| crystal | space group | system | method | isotopically pure lattice thermal conductivity [W/(m·K)] |
|---|---|---|---|---|
| orthorhombic distrontium divanadate | Cmc2_1, orthorhombic | for T = 300 K | ML-r2SCAN meta-GGA | 2.21 |